Rough figures, taken from calculations and perturbed at random.

The approximate r2SCAN result for the conduction band step from Si to Si0.5Ge0.5 of the Si0.5Ge0.5/Si(110) interface (remark: the alloy is an ordered stand-in) is 0.0 eV.
This section concerns the interface of Al0.5Ga0.5As on GaAs(001), whose conduction band step from GaAs to Al0.5Ga0.5As in approximate r2SCAN is 0.2 eV.
According to approximate HSE06, the conduction band step from Si to Si0.5Ge0.5 for the interface of Si0.5Ge0.5 on Si(001) (remark: the alloy is an ordered stand-in) equals about 0.21 eV.
The table lists the approximate r2SCAN conduction band step from In0.5Ga0.5P to In0.5Al0.5P for the junction between the In0.5Al0.5P layer and the underlying (001)-oriented In0.5Ga0.5P as 0.35 eV.
For the conduction band step from GaAs to Al0.5Ga0.5As of the junction between the Al0.5Ga0.5As layer and the underlying (001)-oriented GaAs, approximate r2SCAN yields 0.26 eV.
For reference, the approximate r2SCAN conduction band step from Ge to GaAs for the GaAs/Ge(001) interface is -0.05 eV.
In the approximate HSE06 description of the GaP/Si(001) interface, the conduction band step from Si to GaP is about 0.28 eV.
Approximate HSE06 conduction band step from GaAs to Al0.25Ga0.75As for the junction between the Al0.25Ga0.75As layer and the underlying (001)-oriented GaAs: about 0.18 eV.
Within the approximate HSE06 approximation, the conduction band step from Si to GaP for the GaP/Si(001) interface takes the value 0.2 eV.
